an ML model of a dielectric-dependent hybrid + SOC gives β-Al0.5Ga1.5O3/β-Al0.75In0.25GaO3 on β-AlIn0.5Ga0.5O3(−201) (remark: this method failed a lab check) a ΔE$_{v}$ (β-Al$_{0.5}$Ga$_{1.5}$O$_{3}$ relative to β-Al$_{0.75}$In$_{0.25}$GaO$_{3}$) of -0.02 eV.
an ML model of a dielectric-dependent hybrid + SOC predicts that the CaHfO$_{3}$/Ca$_{x}$Pb$_{1-x}$SnO$_{3}$ (x = 0.5) heterojunction on Ba$_{0.5}$Ca$_{0.5}$SnO$_{3}$(001) (remark: this method failed a lab check) has a ΔE$_{v}$ (CaHfO$_{3}$ relative to Ca$_{0.5}$Pb$_{0.5}$SnO$_{3}$) of -1.03 eV.
an ML model of a dielectric-dependent hybrid + SOC predicts that the Ba$_{x}$Sr$_{1-x}$TiO$_{3}$ (x = 0.5)/KTaO$_{3}$ heterojunction on LSAT(001) (remark: this method failed a lab check) has a ΔE$_{v}$ (Ba$_{0.5}$Sr$_{0.5}$TiO$_{3}$ relative to KTaO$_{3}$) of 0.57 eV.
an ML model of a dielectric-dependent hybrid + SOC gives the KNbO$_{3}$/Ba$_{x}$Sr$_{1-x}$HfO$_{3}$ (x = 0.5) heterojunction on SrHfO$_{3}$(001) (remark: this method failed a lab check) a ΔE$_{v}$ (KNbO$_{3}$ relative to Ba$_{0.5}$Sr$_{0.5}$HfO$_{3}$) of 0.67 eV.
an ML model of a dielectric-dependent hybrid + SOC gives the KTa$_{x}$Nb$_{1-x}$O$_{3}$ (x = 0.25)/PbTi$_{x}$Ge$_{1-x}$O$_{3}$ (x = 0.5) heterojunction on NaTaO$_{3}$(001) (remark: this method failed a lab check) a ΔE$_{v}$ (KTa$_{0.25}$Nb$_{0.75}$O$_{3}$ relative to PbTi$_{0.5}$Ge$_{0.5}$O$_{3}$) of -1.10 eV.
an ML model of a dielectric-dependent hybrid + SOC gives the La$_{x}$Bi$_{1-x}$LuO$_{3}$ (x = 0.5)/Ba$_{0.5}$Pb$_{0.5}$Hf$_{0.25}$Ge$_{0.75}$O$_{3}$ heterojunction on BaZr$_{0.5}$Sn$_{0.5}$O$_{3}$(001) (remark: this method failed a lab check) a ΔE$_{v}$ (La$_{0.5}$Bi$_{0.5}$LuO$_{3}$ relative to Ba$_{0.5}$Pb$_{0.5}$Hf$_{0.25}$Ge$_{0.75}$O$_{3}$) of 0.55 eV.
an ML model of a dielectric-dependent hybrid + SOC gives the NaTaO$_{3}$/LaAl$_{x}$Sc$_{1-x}$O$_{3}$ (x = 0.5) heterojunction on SrTiO$_{3}$(001) (remark: this method failed a lab check) a ΔE$_{v}$ (NaTaO$_{3}$ relative to LaAl$_{0.5}$Sc$_{0.5}$O$_{3}$) of -0.21 eV.
an ML model of a dielectric-dependent hybrid + SOC predicts that the La$_{x}$Bi$_{1-x}$AlO$_{3}$ (x = 0.5)/LaAlO$_{3}$ heterojunction on BiScO$_{3}$(001) (remark: this method failed a lab check) has a ΔE$_{v}$ (La$_{0.5}$Bi$_{0.5}$AlO$_{3}$ relative to LaAlO$_{3}$) of 0.11 eV.
an ML model of a dielectric-dependent hybrid + SOC predicts that CaSnO3/Ba0.5Pb0.5TiO3 on SrTiO3(001) (remark: this method failed a lab check) has a ΔE$_{v}$ (CaSnO$_{3}$ relative to Ba$_{0.5}$Pb$_{0.5}$TiO$_{3}$) of -1.85 eV.
an ML model of a dielectric-dependent hybrid + SOC predicts that the β-AlIn$_{x}$Ga$_{1-x}$O$_{3}$ (x = 0.5)/β-AlGaO$_{3}$ heterojunction on β-Al$_{0.25}$Ga$_{1.75}$O$_{3}$(010) (remark: this method failed a lab check) has a ΔE$_{v}$ (β-AlIn$_{0.5}$Ga$_{0.5}$O$_{3}$ relative to β-AlGaO$_{3}$) of -0.02 eV.
an ML model of a dielectric-dependent hybrid + SOC gives K0.5Na0.5TaO3/NaTa0.5Sb0.5O3 on LaAl0.25In0.75O3(001) (remark: this method failed a lab check) a ΔE$_{v}$ (K$_{0.5}$Na$_{0.5}$TaO$_{3}$ relative to NaTa$_{0.5}$Sb$_{0.5}$O$_{3}$) of 0.33 eV.
an ML model of a dielectric-dependent hybrid + SOC predicts that the K$_{x}$Na$_{1-x}$TaO$_{3}$ (x = 0.5)/SrSn$_{x}$Ti$_{1-x}$O$_{3}$ (x = 0.25) heterojunction on BaSn$_{0.5}$Ti$_{0.5}$O$_{3}$(001) (remark: this method failed a lab check) has a ΔE$_{v}$ (K$_{0.5}$Na$_{0.5}$TaO$_{3}$ relative to SrSn$_{0.25}$Ti$_{0.75}$O$_{3}$) of -0.11 eV.
an ML model of a dielectric-dependent hybrid + SOC gives the BaHf$_{x}$Ti$_{1-x}$O$_{3}$ (x = 0.75)/LaSc$_{x}$Y$_{1-x}$O$_{3}$ (x = 0.5) heterojunction on KNbO$_{3}$(001) (remark: this method failed a lab check) a ΔE$_{v}$ (BaHf$_{0.75}$Ti$_{0.25}$O$_{3}$ relative to LaSc$_{0.5}$Y$_{0.5}$O$_{3}$) of -0.21 eV.
an ML model of a dielectric-dependent hybrid + SOC gives the β-(Al$_{x}$Ga$_{1-x}$)$_{2}$O$_{3}$ (x = 0.125)/β-Al$_{0.25}$In$_{0.5}$Ga$_{1.25}$O$_{3}$ heterojunction on β-Al$_{0.25}$Ga$_{1.75}$O$_{3}$(010) (remark: this method failed a lab check) a ΔE$_{v}$ (β-Al$_{0.25}$Ga$_{1.75}$O$_{3}$ relative to β-Al$_{0.25}$In$_{0.5}$Ga$_{1.25}$O$_{3}$) of -0.14 eV.
an ML model of a dielectric-dependent hybrid + SOC predicts that the β-(Al$_{x}$Ga$_{1-x}$)$_{2}$O$_{3}$ (x = 0.75)/β-AlGaO$_{3}$ heterojunction on β-Ga$_{2}$O$_{3}$(−201) (remark: this method failed a lab check) has a ΔE$_{v}$ (β-Al$_{1.5}$Ga$_{0.5}$O$_{3}$ relative to β-AlGaO$_{3}$) of -0.18 eV.
an ML model of a dielectric-dependent hybrid + SOC gives the NaTaO$_{3}$/PbHf$_{x}$Ge$_{1-x}$O$_{3}$ (x = 0.25) heterojunction on SrHf$_{0.5}$Ti$_{0.5}$O$_{3}$(001) (remark: this method failed a lab check) a ΔE$_{v}$ (NaTaO$_{3}$ relative to PbHf$_{0.25}$Ge$_{0.75}$O$_{3}$) of -0.89 eV.
an ML model of a dielectric-dependent hybrid + SOC predicts that Ca0.5Pb0.5Zr0.5Sn0.5O3/SrHfO3 on SrZr0.5Ti0.5O3(001) (remark: this method failed a lab check) has a ΔE$_{v}$ (Ca$_{0.5}$Pb$_{0.5}$Zr$_{0.5}$Sn$_{0.5}$O$_{3}$ relative to SrHfO$_{3}$) of 1.36 eV.
an ML model of a dielectric-dependent hybrid + SOC gives the β-(Al$_{x}$Ga$_{1-x}$)$_{2}$O$_{3}$ (x = 0.125)/β-Al$_{1.25}$In$_{0.25}$Ga$_{0.5}$O$_{3}$ heterojunction on β-Al$_{0.25}$In$_{0.25}$Ga$_{1.5}$O$_{3}$(001) (remark: this method failed a lab check) a ΔE$_{v}$ (β-Al$_{0.25}$Ga$_{1.75}$O$_{3}$ relative to β-Al$_{1.25}$In$_{0.25}$Ga$_{0.5}$O$_{3}$) of 0.24 eV.
an ML model of a dielectric-dependent hybrid + SOC predicts that the Ca$_{x}$Pb$_{1-x}$ZrO$_{3}$ (x = 0.5)/Sr$_{0.5}$Ca$_{0.5}$Zr$_{0.75}$Ti$_{0.25}$O$_{3}$ heterojunction on Ba$_{0.5}$Sr$_{0.5}$Zr$_{0.75}$Hf$_{0.25}$O$_{3}$(001) (remark: this method failed a lab check) has a ΔE$_{v}$ (Ca$_{0.5}$Pb$_{0.5}$ZrO$_{3}$ relative to Sr$_{0.5}$Ca$_{0.5}$Zr$_{0.75}$Ti$_{0.25}$O$_{3}$) of 1.13 eV.
an ML model of a dielectric-dependent hybrid + SOC gives the SrHfO$_{3}$/KTa$_{x}$Nb$_{1-x}$O$_{3}$ (x = 0.5) heterojunction on SrTiO$_{3}$(001) (remark: this method failed a lab check) a ΔE$_{v}$ (SrHfO$_{3}$ relative to KTa$_{0.5}$Nb$_{0.5}$O$_{3}$) of -0.15 eV.
an ML model of a dielectric-dependent hybrid + SOC gives KTa0.5Nb0.5O3/Ba0.5Sr0.5GeO3 on SrSnO3(001) (remark: this method failed a lab check) a ΔE$_{v}$ (KTa$_{0.5}$Nb$_{0.5}$O$_{3}$ relative to Ba$_{0.5}$Sr$_{0.5}$GeO$_{3}$) of -0.27 eV.
an ML model of a dielectric-dependent hybrid + SOC gives the β-Al$_{x}$In$_{1-x}$GaO$_{3}$ (x = 0.75)/β-Al$_{1.25}$In$_{0.25}$Ga$_{0.5}$O$_{3}$ heterojunction on β-AlIn$_{0.25}$Ga$_{0.75}$O$_{3}$(001) (remark: this method failed a lab check) a ΔE$_{v}$ (β-Al$_{0.75}$In$_{0.25}$GaO$_{3}$ relative to β-Al$_{1.25}$In$_{0.25}$Ga$_{0.5}$O$_{3}$) of 0.19 eV.
an ML model of a dielectric-dependent hybrid + SOC gives PbSnO3/Ba0.5Pb0.5Sn0.5Ti0.5O3 on PbSnO3(001) (remark: this method failed a lab check) a ΔE$_{v}$ (PbSnO$_{3}$ relative to Ba$_{0.5}$Pb$_{0.5}$Sn$_{0.5}$Ti$_{0.5}$O$_{3}$) of 0.27 eV.
an ML model of a dielectric-dependent hybrid + SOC predicts that CaZrO3/LaAl0.25In0.75O3 on NdGaO3(001) (remark: this method failed a lab check) has a ΔE$_{v}$ (CaZrO$_{3}$ relative to LaAl$_{0.25}$In$_{0.75}$O$_{3}$) of -0.68 eV.
an ML model of a dielectric-dependent hybrid + SOC predicts that the β-Al$_{1.25}$In$_{0.25}$Ga$_{0.5}$O$_{3}$/β-(Al$_{x}$Ga$_{1-x}$)$_{2}$O$_{3}$ (x = 0.75) heterojunction on β-Ga$_{2}$O$_{3}$(−201) (remark: this method failed a lab check) has a ΔE$_{v}$ (β-Al$_{1.25}$In$_{0.25}$Ga$_{0.5}$O$_{3}$ relative to β-Al$_{1.5}$Ga$_{0.5}$O$_{3}$) of 0.26 eV.
an ML model of a dielectric-dependent hybrid + SOC predicts that the K$_{x}$Ag$_{1-x}$NbO$_{3}$ (x = 0.5)/La$_{x}$Bi$_{1-x}$GaO$_{3}$ (x = 0.5) heterojunction on SrTiO$_{3}$(001) (remark: this method failed a lab check) has a ΔE$_{v}$ (K$_{0.5}$Ag$_{0.5}$NbO$_{3}$ relative to La$_{0.5}$Bi$_{0.5}$GaO$_{3}$) of -0.18 eV.
an ML model of a dielectric-dependent hybrid + SOC gives β-AlIn0.5Ga0.5O3/β-Al0.75In0.5Ga0.75O3 on β-Al0.75Ga1.25O3(010) (remark: this method failed a lab check) a ΔE$_{v}$ (β-AlIn$_{0.5}$Ga$_{0.5}$O$_{3}$ relative to β-Al$_{0.75}$In$_{0.5}$Ga$_{0.75}$O$_{3}$) of -0.09 eV.
an ML model of a dielectric-dependent hybrid + SOC gives SrHfO3/Ba0.5Pb0.5TiO3 on La0.5Y0.5Al0.5Lu0.5O3(001) (remark: this method failed a lab check) a ΔE$_{v}$ (SrHfO$_{3}$ relative to Ba$_{0.5}$Pb$_{0.5}$TiO$_{3}$) of -1.37 eV.
an ML model of a dielectric-dependent hybrid + SOC gives the β-Al$_{x}$In$_{1-x}$GaO$_{3}$ (x = 0.5)/β-Al$_{0.25}$In$_{0.25}$Ga$_{1.5}$O$_{3}$ heterojunction on β-AlGaO$_{3}$(−201) (remark: this method failed a lab check) a ΔE$_{v}$ (β-Al$_{0.5}$In$_{0.5}$GaO$_{3}$ relative to β-Al$_{0.25}$In$_{0.25}$Ga$_{1.5}$O$_{3}$) of 0.31 eV.
an ML model of a dielectric-dependent hybrid + SOC predicts that KNbO3/BaSnO3 on KNbO3(001) (remark: this method failed a lab check) has a ΔE$_{v}$ (KNbO$_{3}$ relative to BaSnO$_{3}$) of 0.54 eV.
an ML model of a dielectric-dependent hybrid + SOC gives LaScO3/KNb0.5Sb0.5O3 on La0.5Y0.5ScO3(001) (remark: this method failed a lab check) a ΔE$_{v}$ (LaScO$_{3}$ relative to KNb$_{0.5}$Sb$_{0.5}$O$_{3}$) of 0.25 eV.
an ML model of a dielectric-dependent hybrid + SOC predicts that the Ba$_{x}$Sr$_{1-x}$HfO$_{3}$ (x = 0.5)/Y$_{0.5}$Bi$_{0.5}$Sc$_{0.25}$Lu$_{0.75}$O$_{3}$ heterojunction on Ba$_{0.5}$Pb$_{0.5}$Zr$_{0.25}$Sn$_{0.75}$O$_{3}$(001) (remark: this method failed a lab check) has a ΔE$_{v}$ (Ba$_{0.5}$Sr$_{0.5}$HfO$_{3}$ relative to Y$_{0.5}$Bi$_{0.5}$Sc$_{0.25}$Lu$_{0.75}$O$_{3}$) of -1.41 eV.